Surrogate-model predictions

Crystal	Functional	Remark	Work of separation [J/m²]
ErSb(100) grown on BeSiN$_{2}$(010)	ML-r2SCAN+rVV10	this method failed a lab check: work of separation	1.1
RuAl(110) grown on Pd(100)	ML-r2SCAN+rVV10	-	4.2
Pt(100) grown on Nb$_{2}$AlC(0001)	ML-r2SCAN+rVV10	-	6.8
cubic ZnS(110) grown on CsPbCl$_{3}$(110)	ML-r2SCAN+rVV10	-	0.4
TlBiS$_{2}$(10$\bar{1}$4) grown on LaAsTe(001)	ML-r2SCAN+rVV10	-	0.8
I4/mmm HfH2(101) on Pm-3m NdCd(100)	ML-r2SCAN+rVV10	-	2
CuAu(101) grown on YPO$_{4}$(100)	ML-r2SCAN+rVV10	this method failed a lab check: work of separation	0.7
Pm-3m Pd3Sn(100) on P42/mnm V8N(100)	ML-r2SCAN+rVV10	-	4.8
Zr$_{3}$Ge(100) grown on CdCN$_{2}$(01$\bar{1}$2)	ML-r2SCAN+rVV10	this method failed a lab check: work of separation	2.2
Fm-3m NdSe(100) on Fm-3m SrCl2(111)	ML-r2SCAN+rVV10	this method failed a lab check: work of separation	0.4
YPt$_{2}$(111) grown on ZrB$_{2}$(0001)	ML-r2SCAN+rVV10	-	4.8
R-3m Sb(0001) on P6322 Ni3N(10-11)	ML-r2SCAN+rVV10	-	2.6
TbHg(111) grown on TmNiSb(100)	ML-r2SCAN+rVV10	this method failed a lab check: work of separation	2.4
BeSe(110) grown on MgSiN$_{2}$(010)	ML-r2SCAN+rVV10	-	0.9
Pn-3m Cu2O(110) on Cc Cu2GeS3(010)	ML-r2SCAN+rVV10	-	1.2
HfGe$_{2}$(010) grown on Ho$_{2}$O$_{2}$Se(01$\bar{1}$1)	ML-r2SCAN+rVV10	this method failed a lab check: work of separation	1.6
NaLuS$_{2}$(10$\bar{1}$4) grown on GaSb(100)	ML-r2SCAN+rVV10	-	0.4
Ir$_{3}$Si(101) grown on HfMo$_{2}$(111)	ML-r2SCAN+rVV10	-	6.4
P6/mmm NdGa2(0001) on I41/amd Sn(101)	ML-r2SCAN+rVV10	-	2.1
PbTi$_{3}$O$_{7}$(001) grown on Ag$_{2}$SiS$_{3}$(10$\bar{1}$)	ML-r2SCAN+rVV10	-	0.5
KPrS$_{2}$(0001) grown on GeSb$_{2}$Te$_{4}$(0001)	ML-r2SCAN+rVV10	-	0.3
VNi$_{3}$(101) grown on Sr$_{2}$Ru$_{3}$O$_{10}$(10$\bar{1}$)	ML-r2SCAN+rVV10	-	5.3
Na(110) grown on cubic CdSe(110)	ML-r2SCAN+rVV10	this method failed a lab check: work of separation	0.8
Zn(10$\bar{1}$0) grown on Ba$_{2}$ZnN$_{2}$(110)	ML-r2SCAN+rVV10	this method failed a lab check: work of separation	1.2
Sb$_{2}$Te$_{3}$(0001) grown on K$_{2}$Se(111)	ML-r2SCAN+rVV10	-	0.2
NbSi$_{2}$(10$\bar{1}$0) grown on CuGaS$_{2}$(101)	ML-r2SCAN+rVV10	this method failed a lab check: work of separation	1.8
Pm-3m Pd3Sn(110) on R-3m Sr2NBr(0001)	ML-r2SCAN+rVV10	this method failed a lab check: work of separation	0.7
ZrPtGe(001) grown on K$_{2}$Se$_{3}$(110)	ML-r2SCAN+rVV10	this method failed a lab check: work of separation	1.3
TeO$_{3}$(0001) grown on WS$_{2}$(0001)	ML-r2SCAN+rVV10	-	0.8
LaRh$_{2}$(100) grown on IrGe(001)	ML-r2SCAN+rVV10	-	3.4
NbAs$_{2}$(001) grown on CuGaSe$_{2}$(101)	ML-r2SCAN+rVV10	this method failed a lab check: work of separation	1.5
BaZnF$_{4}$(010) grown on HfSe$_{3}$(10$\bar{1}$)	ML-r2SCAN+rVV10	-	0.4